| Compound | Symmetry | Method | Remark | Result |
|---|---|---|---|---|
| Rb2PtSSe | Imm2 | ML-r2SCAN+rVV10 | - | effective mass of electrons 0.80 m0 |
| a-SiO2/a-HfO2 interface with La–Zr oxide interlayer (cation ratio 50:50, total cation dose 3.6×10¹⁴ cm⁻²) | - | ML-r2SCAN | a learned potential made the glass; this method failed a lab check; the HfO2 is largely crystalline | change in threshold voltage -0.400 V |
| WP14O24 | P1 | ML-HSE06 | - | enthalpy of formation -1.65 eV/atom |
| Ba9Ge3N2 | P-3m1 | ML-HSE06 | - | estimated energy gap 0.00 eV |
| glassy Ti0.84La0.16O1.92 | - | ML-r2SCAN with HSE06's shift | a learned potential made the glass; this method failed a lab check | estimated Tauc gap 4.12 eV |
| Pnma SrCO3(101) on Fm-3m SrS(100), fit 2 | - | ML-r2SCAN+rVV10 with HSE06 band edges | - | valence band offset ΔE_v (positive if lower in SrS) -2.13 eV |
| Cs5Ag3Al6TiF30 | Cm | ML-GW (G₀W₀@HSE06) | - | estimated energy gap 7.37 eV |
| interface of AlAs0.6875P0.3125 with Hg0.5Zn0.5S, (001) orientation, at the in-plane lattice constant of Al0.5625Ga0.4375Sb | - | ML-HSE06 + SOC | this method failed a lab check | conduction band offset ΔE_c (positive if lower in AlAs0.6875P0.3125) -0.69 eV |